# Machine-learning estimates for known or invented materials (not calculations)

With ML-DFT-HSE06, we obtain for hexagonal LaCdAl<sub>11</sub>O<sub>19</sub> (lanthanum cadmium aluminum oxide) (P6<sub>3</sub>mc, #186) a heat of formation of -3.08 eV per atom. Calculations on monoclinic LaAuO<sub>2</sub> (lanthanum gold oxide) (Pc, #7) (at a temperature of 300 K) with ML-DFT-r2SCAN yield a phonon thermal conductivity of the isotopically pure crystal of 4.4 W m⁻¹ K⁻¹. With ML-r2SCAN+rVV10, we obtain for orthorhombic BiSF (Pnma, #62) (remark: without LO-TO splitting) a highest phonon wavenumber at q = 0 (without LO–TO splitting) of 340 cm⁻¹. With ML-DFT-r2SCAN, we obtain for crystalline Cu3Al on amorphous HfO2 with 2 O/nm² between them (remark: a learned potential made the glass) an unrelaxed interfacial separation energy per unit area of 2.72 J m⁻². Calculations on the (110) face of cubic ZnS (zinc sulfide) (F-43m, #216) with ML-BEEF-vdW, on RPBE's structures yield a BEEF-vdW hydrogen adsorption energy E<sub>ads</sub> of 1.75 eV. With ML-r2SCAN, quasi-harmonic to first order, we obtain for cubic Rb<sub>2</sub>LiFeF<sub>6</sub> (rubidium lithium iron fluoride) (Fm-3m, #225) a r²SCAN orientation-averaged coefficient of linear thermal expansion at room temperature of 34.3 ppm/°C. With ML-DFT-r2SCAN, we obtain for ZrO<sub>2</sub> with a NiRu overlayer, with 4.5 interfacial O atoms per nm² (remark: a learned potential made the glass; this method failed a lab check) an EWF of 4.94 eV. With ML-r2SCAN with HSE06 band edges, we obtain for VP4 on ZnO(000-1) (remark: this method failed a lab check) a Schottky barrier height for electrons of 0.29 eV. With ML-r2SCAN on a learned potential's paths, we obtain for gallium vacancy hopping in trigonal In<sub>3</sub>Ga<sub>24</sub>Si<sub>6</sub>As<sub>23</sub> (P3m1, #156) (ion charge: 3, path: the easiest) an E<sub>m</sub> of 1.75 eV. With ML-DFT-r2SCAN, we obtain for Al<sub>2</sub>O<sub>3</sub> with a crystalline Ta<sub>3</sub>LuC<sub>4</sub> overlayer, with 7 interfacial O atoms per nm² (remark: a learned potential made the glass; this method failed a lab check) an EWF of 4.09 eV. Calculations on V6Ir3Ru6Pt (P-1) with ML-DFT-r2SCAN yield a predicted band gap of 0.00 eV. Calculations on amorphous Ga<sub>0.26</sub>Te<sub>0.65</sub>Se<sub>0.09</sub> with ML-r2SCAN+rVV10 (remark: a learned potential made the glass) yield a formation energy relative to the pure elements of -0.19 eV per atom. Calculations on Fm-3m CaF2(111) on Pm-3m KHgF3(100) with ML-r2SCAN+rVV10 with HSE06 band edges yield a valence band offset (film relative to the substrate) of -2.40 eV. With ML-r2SCAN+rVV10 with HSE06 band edges, we obtain for the Cu(111)/La-terminated La<sub>2</sub>SiO<sub>5</sub>(010) interface a Schottky barrier height for electrons of 2.51 eV. Calculations on Na in the Rh matrix (T = 550 K) with ML-DFT-r2SCAN yield a ΔG<sub>seg</sub> at grain boundaries of -0.76 eV. With ML-DFT-r2SCAN, we obtain for monoclinic VAgAl<sub>3</sub>Ir intermetallic (C2, #5) a bulk modulus B of 145 GPa. Calculations on amorphous Sc<sub>0.5</sub>Si<sub>0.33</sub>Al<sub>0.1</sub>Ti<sub>0.07</sub>O<sub>1.7</sub> with ML-DFT-r2SCAN (remark: a learned potential made the glass) yield a predicted band gap including tail states of 3.56 eV. With ML-r2SCAN+rVV10 with HSE06 band edges, we obtain for Pbcm CaNb2O4(010) on R-3c Ga2O3(10-11) a valence band offset (film relative to the substrate) of 4.31 eV. With ML-r2SCAN+rVV10, we obtain for Ni<sub>3</sub>P(110) [I-4] on BiO<sub>2</sub>(11-1) [C2/c] (remark: this method failed a lab check) an ideal work of separation (W<sub>sep</sub>) of 1.71 J m⁻². Calculations on Cs2W2O7 (Cmce) with ML-DD-r2SCANH with spin-orbit coupling yield a predicted band gap of 7.31 eV. Calculations on the (101) face of tetragonal MgZn<sub>3</sub>S<sub>4</sub> (magnesium zinc sulfide) (I-42m, #121) with ML-r2SCAN+rVV10 yield a surface energy of 0.80 J m⁻². With ML-DFT-r2SCAN, we obtain for Al<sub>2</sub>O<sub>3</sub> with an Os<sub>3</sub>Be overlayer (remark: a learned potential made the glass) an unrelaxed interfacial separation energy per unit area of 2.26 J m⁻². With ML-DFT-HSE06, we obtain for tetragonal Sr<sub>4</sub>AsTe<sub>2</sub>Br (I4/mmm, #139) a predicted band gap of 1.93 eV. With ML-DFT-r2SCAN, we obtain for tetragonal MoFe<sub>3</sub>Al<sub>4</sub> intermetallic (P4/mmm, #123) a modulus of rigidity (G) of 80 GPa. Calculations on a dilute Ba solute in Nb (P4132) with ML-DFT-r2SCAN yield an enthalpy of solution from the pure element of 4.05 eV. With ML-DFT-HSE06, we obtain for triclinic MgBe<sub>4</sub>Te<sub>5</sub>SeS (P-1, #2) a predicted band gap of 1.62 eV. Calculations on the (102) face of tetragonal Sc<sub>4</sub>CuIn<sub>3</sub> intermetallic (P4/mmm, #123) with ML-DFT-r2SCAN yield a r2SCAN-calculated hydrogen adsorption energy ΔE_H of -1.04 eV. With an ML model of a dielectric-dependent hybrid with spin–orbit coupling, we obtain for the KTaO<sub>3</sub>–LaAl<sub>0.25</sub>Sc<sub>0.75</sub>O<sub>3</sub> heterointerface (substrate: LaGa<sub>0.5</sub>Y<sub>0.5</sub>O<sub>3</sub>(001)) (remark: this method failed a lab check) a valence band offset (first layer relative to the second layer) of -0.02 eV. With ML-DFT-r2SCAN, we obtain for LaPd<sub>5</sub> on top of AlSb(110) an interface energy E<sub>int</sub> of -0.62 J m⁻². Calculations on HfO<sub>2</sub> with a TlW overlayer with ML-DFT-r2SCAN (remark: a learned potential made the glass; this method failed a lab check) yield an EWF of 3.99 eV. With ML-r2SCAN with HSE06 band edges, we obtain for Zr<sub>3</sub>Au on top of GaP(001) (remark: this method failed a lab check) a Schottky barrier height for electrons of 0.97 eV. Calculations on triclinic Si<sub>2</sub>Cs<sub>9</sub>N<sub>4</sub>O<sub>5</sub>P (P-1, #2) with ML-r2SCAN+rVV10 yield a bulk modulus B of 28.0 GPa.